# Output of a DFT surrogate for real and hypothetical materials (not calculations)

- AuOsTi [Pnma, No. 62]: ML-r²SCAN plasma frequency 3.37 eV
- Sc5Ta3Ge3C3 [P63/mcm]: ML-r²SCAN plasma frequency 2.48 eV